* CrSBr(001) covered by CaMg2N2(10-11): ML-r2SCAN+rVV10 with HSE06 band edges valence offset (film less substrate) 1.06 eV
* R-3m LaCuO2(01-12) on I4mm BaCaZr2O6(110) [perovskite (100)]: ML-r2SCAN+rVV10 with HSE06 band edges valence offset (film less substrate) 1.07 eV
* Fm-3m RbCl(110) on P3121 Se(10-10): ML-r2SCAN+rVV10 with HSE06 band edges valence offset (film less substrate) -1.93 eV
* I-42m Ag2BaGeS4(100) on P21/c NdCuS2(001): ML-r2SCAN+rVV10 with HSE06 band edges (remark: 4f levels left out) valence offset (film less substrate) 0.39 eV
* InGaSb2(100) [zincblende (110)] covered by InNbO4(110): ML-r2SCAN+rVV10 with HSE06 band edges valence offset (film less substrate) -3.50 eV
* hexagonal ZnS(0001)A [4H polytype] covered by trigonal Si3N4(10-10): ML-r2SCAN+rVV10 with HSE06 band edges valence offset (film less substrate) -0.30 eV
* I4/mmm La2O2Te(101) on R-3m KNdTe2(0001): ML-r2SCAN+rVV10 with HSE06 band edges (remark: 4f levels left out) valence offset (film less substrate) 0.24 eV
* ZnSiAs2(110) covered by CaO(100), lattice match 2: ML-r2SCAN+rVV10 with HSE06 band edges valence offset (film less substrate) -1.47 eV
* Pnma Sb2S3(100) on Fd-3m MgSc2S4(110): ML-r2SCAN+rVV10 with HSE06 band edges valence offset (film less substrate) 0.56 eV
* trigonal SiO2(10-10) covered by SrP(10-10): ML-r2SCAN+rVV10 with HSE06 band edges valence offset (film less substrate) 4.59 eV
* SnO2(110) covered by CuNbO3(110), lattice match 2: ML-r2SCAN+rVV10 with HSE06 band edges valence offset (film less substrate) 2.17 eV
* Na2HgO2(001) covered by GeS(100), lattice match 3: ML-r2SCAN+rVV10 with HSE06 band edges valence offset (film less substrate) 0.20 eV
* LaTaO4(100) covered by trigonal SiO2(10-10): ML-r2SCAN+rVV10 with HSE06 band edges valence offset (film less substrate) -0.59 eV
* CdZnTe2(100) [zincblende (110)] covered by SrZn2As2(10-11): ML-r2SCAN+rVV10 with HSE06 band edges valence offset (film less substrate) 0.75 eV
* Fm-3m CaSe(100) on Cmcm Ca3VN3(001): ML-r2SCAN+rVV10 with HSE06 band edges valence offset (film less substrate) -0.80 eV
* KCl(110) covered by ZnCr2O4(100): ML-r2SCAN+rVV10 with HSE06 band edges valence offset (film less substrate) 1.29 eV
* Ba2OTe(001) covered by KErTe2(10-14): ML-r2SCAN+rVV10 with HSE06 band edges (remark: 4f levels left out) valence offset (film less substrate) 0.57 eV
* SrWO4(001) covered by YF3(010): ML-r2SCAN+rVV10 with HSE06 band edges valence offset (film less substrate) -2.14 eV
* P42/nmc ZrO2(100) on Fm-3m BaS(100): ML-r2SCAN+rVV10 with HSE06 band edges valence offset (film less substrate) -1.65 eV
* WS2(0001) covered by BeO(11-20): ML-r2SCAN+rVV10 with HSE06 band edges valence offset (film less substrate) -3.08 eV
* CdZnTe2(100) [zincblende (110)] covered by KAuO2(011): ML-r2SCAN+rVV10 with HSE06 band edges valence offset (film less substrate) -1.66 eV
* SrIn2P2(0001) covered by SnF4(001): ML-r2SCAN+rVV10 with HSE06 band edges valence offset (film less substrate) -5.25 eV
* LaAsTe(001) covered by PbZrO3(100): ML-r2SCAN+rVV10 with HSE06 band edges valence offset (film less substrate) -1.82 eV
* Sr3P4(100) covered by Ba3Nb2O8(01-12), lattice match 3: ML-r2SCAN+rVV10 with HSE06 band edges valence offset (film less substrate) -3.54 eV
* BaTe3(100) covered by Mg3Sb2(10-11): ML-r2SCAN+rVV10 with HSE06 band edges valence offset (film less substrate) 1.07 eV
* Fe3Al2Si3(001) covered by RbBr(100): ML-r2SCAN+rVV10 with HSE06 band edges valence offset (film less substrate) -3.83 eV
* WSe2(0001) covered by CuInS2(101): ML-r2SCAN+rVV10 with HSE06 band edges valence offset (film less substrate) -0.62 eV
* RuAs2(010) covered by ThS2(100): ML-r2SCAN+rVV10 with HSE06 band edges valence offset (film less substrate) -0.53 eV
* Cu2SnS3(010) covered by CaF2(111): ML-r2SCAN+rVV10 with HSE06 band edges valence offset (film less substrate) -5.10 eV
* SiO2(110) [I-42d] covered by LaCuOSe(102): ML-r2SCAN+rVV10 with HSE06 band edges valence offset (film less substrate) 4.39 eV
* hexagonal AlP(10-10) covered by ZnF2(110): ML-r2SCAN+rVV10 with HSE06 band edges valence offset (film less substrate) -3.96 eV
* Si(111) covered by ScPtSb(110): ML-r2SCAN+rVV10 with HSE06 band edges valence offset (film less substrate) 0.60 eV